Approximate values from a learned model for real and hypothetical materials (not simulated directly)

With ML-r2SCAN+U, we obtain for the (201) surface of MnF2 (P42/mnm) (from the bulk band edges) an ionisation energy of 6.52 eV.
Calculations on the (221) surface of SrCa2C2SO9 (Cmc21) (from the bulk band edges) with ML-r2SCAN meta-GGA yield an ionisation energy of 6.28 eV.
With ML-HSE06 hybrid DFT, we obtain for the (121̄) facet of La₃SO₇ (P2₁/m, No. 11) (from the bulk band edges) an ionisation energy of 5.08 eV.
With ML-HSE06 hybrid DFT, we obtain for the (201̄) facet of Ag₂TiTe₃ (C2/m, No. 12) (from the bulk band edges) an ionisation energy of 5.17 eV.
With ML-r2SCAN+rVV10, we obtain for the (210) surface of SrZnTe2 (P-4m2) (from the bulk band edges) an ionisation energy of 4.79 eV.
Calculations on the (001) surface of K2NaN4O5 (F222) (from the bulk band edges) with ML-r2SCAN meta-GGA yield an ionisation energy of 4.72 eV.
Calculations on the (011̄5) facet of Rb₃Ag₃Sb₂ (R3̄m, No. 166) (from the bulk band edges) with ML-HSE06 hybrid DFT yield an ionisation energy of 3.56 eV.
Calculations on the (101) facet of BaCaSi (Pnma, No. 62) (from the bulk band edges) with ML-HSE06 hybrid DFT yield an ionisation energy of 2.53 eV.